Machine-learning estimates, not calculations

When La on Ga's site next to a vacancy of N in wurtzite GaN is calculated with ML-estimated HSE06, the charge-conserving binding energy for La_Ga(0) + v_N(+3) → La_Ga–v_N(+3) is 1.42 eV.
We ran ML-HSE06 on the Li_Zr-N_O pair in monoclinic ZrO2 and found that its equilibrium binding energy at the conduction band's bottom is -0.89 eV.
When the 0 state of S_i in Al2O3 (R-3c) (corundum) is calculated with ML-r2SCAN, the activation energy for migration is 1.5 eV.
When S on O's site next to interstitial C in ferroelectric orthorhombic HfO2 is calculated with estimated HSE06, the energy lowering upon pairing, S_O(+4) + C_i(+4) → S_O–C_i(+8) is -2.38 eV.
When the first-neighbour pair formed by the Au_Si substitutional defect and S on the C sublattice in 4H-SiC (P63mc) is calculated with ML-estimated HSE06, the neutral complex dissociation energy is 5.51 eV.
When a nearest-neighbor pair of an oxygen atom at an interstitial site and silver in place of one silicon atom in silicon is calculated with estimated HSE06, the fixed-charge binding energy (q = +1) is 0.64 eV.
When substitutional Si on the B site immediately neighbouring Cl on the N sublattice in cubic BN is calculated with ML-HSE06 (remark: shallow levels aren't counted), the transition level above valence band (+3/+1) is 3.22 eV.